## LaRuRhSi2 (space group I-4m2)
ML-r2SCAN results
bulk modulus: 131 GPa

## ReTeS (space group F-43m)
ML-r2SCAN results
me*: 0.5 m_e

## Ir(111) on top of MoB(112)
ML-r2SCAN+rVV10 results
remark: this method failed a lab check
separation work: 4.8 J/m²

## RuGa12H12 (space group P-1)
ML-r2SCAN+rVV10 results
me*: 0.4 m_e

## CuSi2O5(011) (space group P21/c)
ML-r2SCAN+U results
ionization potential: 7.4 eV

## SrBi2O6 (space group P63/mcm), at 300 K
ML-r2SCAN results
lattice thermal conductivity κl in the absence of isotopic disorder: 6 W/(m K)

## Nb (space group P63/mmc), dilute Sc solute
ML-r2SCAN results
solution energy relative to the elemental solute: 0.4 eV

## Mg2MnSbO6 (space group P1)
ML-r2SCAN+U results
me*: 4 m_e